Estimated by a model fitted to DFT

ML-estimated r2SCAN+rVV10 run on P4/nmm SnO(001) on P42/mnm MgH2(100) finished: work of separation = 0.16 J/m²
ML-estimated r2SCAN+rVV10 run on trigonal titanium ditelluride (0001)/hexagonal LiPd(10-10) finished: work of separation = 1.52 J/m²
ML-estimated r2SCAN+rVV10 run on Fd-3m Ag2MoO4(111) on P63mc GaN(0001)A finished: work of separation = 1.75 J/m²
ML-estimated r2SCAN+rVV10 run on P-3m1 PtSe2(0001) on C2/m TaAs2(20-1) finished: work of separation = 0.61 J/m²
ML-estimated r2SCAN+rVV10 run on tetragonal tin(110)/fluorite-type dysprosium dihydride (110) finished: work of separation = 1.29 J/m²
ML-estimated r2SCAN+rVV10 run on Zn(0001) on LiCl(110) (rock salt structure) (remark: this method failed a lab check: a work of adhesion's change between two substrates) finished: work of separation = 0.33 J/m²
ML-estimated r2SCAN+rVV10 run on hexagonal tungsten diselenide (0001)/orthorhombic lanthanum yttrium oxide (100) finished: work of separation = 0.43 J/m²
ML-estimated r2SCAN+rVV10 run on orthorhombic Ta5B6(010)/hexagonal molybdenum monocarbide (10-10) finished: work of separation = 5.41 J/m²
ML-estimated r2SCAN+rVV10 run on pyrochlore bismuth iridate (100)/t-HfO2(001) (remark: this method failed a lab check: work of separation) finished: work of separation = 1.24 J/m²
ML-estimated r2SCAN+rVV10 run on hexagonal beryllium(0001)/bcc cesium(100) finished: work of separation = 0.89 J/m²
ML-estimated r2SCAN+rVV10 run on cubic Laves phase MgCu2(100)/cubic LaNi2(110) finished: work of separation = 2.54 J/m²
ML-estimated r2SCAN+rVV10 run on orthorhombic strontium hydride (100)/cubic aluminum arsenide (111)A finished: work of separation = 1.46 J/m²
ML-estimated r2SCAN+rVV10 run on face-centered cubic lead(111)/hexagonal tantalum disulfide (0001) finished: work of separation = 0.92 J/m²
ML-estimated r2SCAN+rVV10 run on R-3m KLaTe2(0001) on P-1 In4Sn3O12(001) finished: work of separation = 0.67 J/m²
ML-estimated r2SCAN+rVV10 run on I41/amd HfSiO4(101) on F-43m AgI(110) finished: work of separation = 0.57 J/m²
ML-estimated r2SCAN+rVV10 run on Ibam V6Si5(110) on P42/mnm TaO2(100) finished: work of separation = 2.12 J/m²
ML-estimated r2SCAN+rVV10 run on orthorhombic ruthenium diboride (001)/tetragonal tin(110) finished: work of separation = 2.8 J/m²
ML-estimated r2SCAN+rVV10 run on Pm-3m AuZn(110) on Pnma PdSi(111) finished: work of separation = 2.43 J/m²
ML-estimated r2SCAN+rVV10 run on tetragonal BaZrN2(001)/tetragonal barium calcium tungstate (001) finished: work of separation = 2.4 J/m²
ML-estimated r2SCAN+rVV10 run on orthorhombic chrome carbide (001)/orthorhombic silver(III) oxide (110) (remark: this method failed a lab check: work of separation) finished: work of separation = 6.33 J/m²
ML-estimated r2SCAN+rVV10 run on tetragonal tantalum dioxide (100)/CaF2-type nickel disilicide (111) finished: work of separation = 1.03 J/m²
ML-estimated r2SCAN+rVV10 run on zinc(0001) coating on scheelite-type calcium tungstate (112) (remark: this method failed a lab check: a work of adhesion's change between two substrates) finished: work of separation = 0.41 J/m²
ML-estimated r2SCAN+rVV10 run on Fm-3m LuS(100) on Fd-3m MgCu2(100) finished: work of separation = 1.62 J/m²
ML-estimated r2SCAN+rVV10 run on cubic titanium nitride (100)/hexagonal Pm(0001) finished: work of separation = 1.78 J/m²